At the ML-r2SCAN level, tetragonal titanium zinc germanide (TiZnGe2) in P4/nmm shows a formation energy per atom of -0.29 eV per atom.